Estimated by a model fitted to DFT

bixbyite In2O3 (space group Ia-3), Be on In's site next to a vacancy of O | ML-estimated HSE06 | pair binding energy for neutral defects (positive means attraction) 3.12 eV
cassiterite (SnO₂), defect pair of a C-for-O substitution and a Ni interstitial defect | ML-HSE06 | pair binding energy for (C(O)-Niᵢ)•• formed from C(O)•• + Niᵢ× (positive means attraction) 1.19 eV
Ge, defect pair of a B substitutional and a Na interstitial defect | ML-predicted HSE06 | pair binding energy for Fermi level in the middle of the gap (positive means attraction) 0.26 eV
monoclinic HfO₂ (space group P2₁/c, no. 14), defect pair of a Cu interstitial defect and a Ni interstitial defect | ML-HSE06 (remark: shallow levels aren't counted) | (2+/1+) CTL above the VBM 2.96 eV
C (space group Fd-3m), As migration by the interstitial mechanism, diamond-cubic, charge -1 | ML-predicted r2SCAN | migration barrier 5 eV
GaP, defect pair of Ga on the P site and a vacancy on the Ga sublattice | surrogate HSE06 (remark: shallow levels aren't counted) | (0/1−) CTL above the VBM 0.76 eV
α-quartz SiO₂ (space group P3₂21, no. 154), defect pair of a Be interstitial defect and a Na interstitial defect | ML-predicted HSE06 | pair binding energy for (Beᵢ-Naᵢ)••• formed from Beᵢ•• + Naᵢ• (positive means attraction) -1.64 eV
ZnO, defect pair of an Ag-for-Zn substitution and a Te-for-O substitution | ML-estimated HSE06 (remark: shallow levels aren't counted) | (3+/1+) CTL below the CBM 2.17 eV
Si, defect pair of an O substitutional and an O interstitial defect | ML-estimated HSE06 | pair binding energy for (O(Si)-Oᵢ)× formed from O(Si)× + Oᵢ× (positive means attraction) 1.31 eV
α-Al2O3 (space group R-3c), Si on Al's site next to interstitial Cu | surrogate HSE06 | pair binding energy for (Si(Al)-Cuᵢ)•• formed from Si(Al)• + Cuᵢ• (positive means attraction) -0.18 eV
GaN, defect pair of a Mg-for-Ga substitution and a Na-for-Ga substitution | estimated HSE06 | pair binding energy for (Mg(Ga)-Na(Ga))′′ formed from Mg(Ga)′ + Na(Ga)′ (positive means attraction) -0.18 eV
BAs (space group F4̄3m, no. 216), Siᵢ migration, zinc-blende, charge state +2 | ML-r2SCAN | migration barrier 1.57 eV
4H-SiC, defect pair of a Ba-for-C substitution and a Ti-for-Si substitution | surrogate HSE06 | pair binding energy for Fermi level at the conduction band minimum (positive means attraction) 0.84 eV
h-BN, defect pair of an In-for-B substitution and an O-for-N substitution | ML-predicted HSE06 | pair binding energy for (In(B)-O(N))• formed from In(B)× + O(N)• (positive means attraction) 1.55 eV
ceria (CeO₂) (space group Fm3̄m, no. 225), defect pair of a Co interstitial defect and a Cr interstitial defect | ML-HSE06 | pair binding energy for (Coᵢ-Crᵢ)•••••• formed from Coᵢ•• + Crᵢ•••• (positive means attraction) -0.84 eV
AlAs (space group F-43m), Ni migration by the interstitial mechanism, zinc-blende, charge +2 | estimated r2SCAN | migration barrier 0.78 eV